# A fitted model's guesses for real and hypothetical materials

Calculations on non-crystalline (HfO2)0.403(ZrO2)0.34(Al2O3)0.151(Ta2O5)0.107 with ML-r²SCAN with HSE06's shift (remark: a learned potential made the glass; this method failed a lab check) yield a predicted Tauc gap of 5.03 eV.
With ML-r²SCAN with HSE06's shift, we obtain for non-crystalline (Y2O3)0.821(CaO)0.113(Ta2O5)0.066 (remark: a learned potential made the glass; this method failed a lab check) a predicted Tauc gap of 5.13 eV.
Calculations on amorphous Si78La22 oxynitride with 5% N with ML-r²SCAN with HSE06's shift (remark: a learned potential made the glass; this method failed a lab check) yield a predicted Tauc gap of 6.09 eV.
Calculations on amorphous Si9Se52S39 with ML-r²SCAN with HSE06's shift (remark: a learned potential made the glass; this method failed a lab check) yield a predicted Tauc gap of 1.77 eV.
Calculations on non-crystalline (TiO2)0.75(Nb2O5)0.25 with ML-r²SCAN with HSE06's shift (remark: a learned potential made the glass; this method failed a lab check) yield a predicted Tauc gap of 4.05 eV.
With ML-r²SCAN with HSE06's shift, we obtain for amorphous Hf86Zr9La5 oxynitride with 79% N (remark: a learned potential made the glass; this method failed a lab check) a predicted Tauc gap of 2.81 eV.
Calculations on non-crystalline Ta27Ga9Te41Se23 with ML-r²SCAN with HSE06's shift (remark: a learned potential made the glass; this method failed a lab check) yield a predicted Tauc gap of 1.41 eV.
Calculations on non-crystalline Al0.52Si0.48O1.399N0.228 with ML-r²SCAN with HSE06's shift (remark: a learned potential made the glass; this method failed a lab check) yield a predicted Tauc gap of 5.76 eV.